KFeSi2O6 in C2/c by ML-r2SCAN+U and HSE06 => static k value 9
CoNiAs$_{4}$O$_{12}$ in C2 by ML-r2SCAN+U, with HSE06's ε∞ => static k value 8
Ag$_{2}$SbPSe$_{4}$ in P3$_{2}$21 by ML-r2SCAN and r2SCAN+rVV10 => static k value 24
Sc2Ga2As2SeS7 in P4/mmm by ML-r2SCAN+rVV10 => static k value 22
FeNbO$_{4}$ (iron(III) niobate) in Pmmn by ML-r2SCAN+U, with HSE06's ε∞ => static k value 43
calcium silver selenide (CaAg$_{2}$Se$_{2}$) in P$\bar{3}$m1 by ML-r2SCAN+rVV10 and HSE06 => static k value 13
neptunium vanadium oxide (NpVO$_{6}$) in R$\bar{3}$ by ML-r2SCAN+U, with HSE06's ε∞ => static k value 52
Cs$_{3}$Fe$_{3}$CuTe$_{6}$Pb$_{3}$O$_{21}$ in Cmc2$_{1}$ by ML-r2SCAN+U and HSE06 => static k value 16
BaSnSi3O9 in P-6c2 by ML-r2SCANh => static k value 7
Y$_{3}$ZnSiAg$_{5}$Te$_{4}$S$_{9}$ in P$\bar{1}$ by ML-r2SCANh => static k value 14
cadmium nickel oxide (Cd$_{31}$NiO$_{32}$) in Pm$\bar{3}$m by ML-r2SCAN+U and HSE06 => static k value 19
calcium iron fluoride (Ca$_{4}$FeF$_{10}$) in C2 by ML-r2SCAN+U and HSE06 => static k value 8
C11H7O3Re in P-1 by ML-r2SCAN meta-GGA => static k value 4.0
NaTaN2 in R3 by ML-r2SCAN meta-GGA => static k value 11
mercury manganese bromide (HgMn$_{5}$Br$_{12}$) in C2/m by ML-r2SCAN and HSE06 => static k value 8
ordered Bi$_{2}$Te$_{2.5}$S$_{0.5}$ in Cm by ML-r2SCAN and r2SCAN+rVV10 => static k value 84